Crystal, Method, Remark, Shift in threshold voltage [V]
amorphous SiO2/HfO2 with an oxide layer of 75% V and 25% Eu, ML-r²SCAN, a learned potential made the glass; this method failed a lab check; the HfO2 is largely crystalline, -0.255
a-SiO2/a-HfO2 interface with Ta–V oxide interlayer (cation ratio 75:25), ML-r²SCAN, a learned potential made the glass; this method failed a lab check; the HfO2 is largely crystalline, -0.285
a-SiO2/TlO_x/a-HfO2 (10.9×10¹⁴ Tl atoms/cm² in the interlayer), ML-r²SCAN, a learned potential made the glass; this method failed a lab check; the HfO2 is largely crystalline, -1.157
a-SiO2/a-HfO2 interface with Sn–P oxide interlayer (cation ratio 75:25), ML-r²SCAN, a learned potential made the glass; this method failed a lab check; the HfO2 is largely crystalline, -0.159
a-SiO2/a-HfO2 interface with Eu–P oxide interlayer (cation ratio 50:50), ML-r²SCAN, a learned potential made the glass; this method failed a lab check; the HfO2 is largely crystalline, -0.412
a-SiO2/a-HfO2 interface with Al–Sn oxide interlayer (cation ratio 50:50), ML-r²SCAN, a learned potential made the glass; this method failed a lab check; the HfO2 is largely crystalline, 0.047
a-SiO2/a-HfO2 interface with La–Eu oxide interlayer (cation ratio 75:25), ML-r²SCAN, a learned potential made the glass; this method failed a lab check; the HfO2 is largely crystalline, -0.597
a-SiO2/a-HfO2 interface with Ba–Mo oxide interlayer (cation ratio 50:50), ML-r²SCAN, a learned potential made the glass; this method failed a lab check; the HfO2 is largely crystalline, -0.851
a-SiO2/a-HfO2 interface with Al–Zr oxide interlayer (cation ratio 50:50), ML-r²SCAN, a learned potential made the glass; this method failed a lab check; the HfO2 is largely crystalline, 0.038
amorphous SiO2/HfO2 with an oxide layer of 75% B and 25% Mo, ML-r²SCAN, a learned potential made the glass; this method failed a lab check; the HfO2 is largely crystalline, -0.197
a-SiO2/a-HfO2 interface with B–Sc oxide interlayer (cation ratio 75:25), ML-r²SCAN, a learned potential made the glass; this method failed a lab check; the HfO2 is largely crystalline, -0.187
a-SiO2/a-HfO2 interface with Ba–Sr oxide interlayer (cation ratio 50:50), ML-r²SCAN, a learned potential made the glass; this method failed a lab check; the HfO2 is largely crystalline, -1.289
amorphous SiO2/HfO2 with an oxide layer of 75% Ta and 25% W, ML-r²SCAN, a learned potential made the glass; this method failed a lab check; the HfO2 is largely crystalline, -0.226
a-SiO2/a-HfO2 interface with Al–Y oxide interlayer (cation ratio 75:25), ML-r²SCAN, a learned potential made the glass; this method failed a lab check; the HfO2 is largely crystalline, -0.021
a-SiO2/a-HfO2 interface with Tb–Sc oxide interlayer (cation ratio 75:25), ML-r²SCAN, a learned potential made the glass; this method failed a lab check; the HfO2 is largely crystalline, -0.359
amorphous SiO2/HfO2 with an oxide layer of 75% Rb and 25% Lu, ML-r²SCAN, a learned potential made the glass; this method failed a lab check; the HfO2 is largely crystalline, -1.687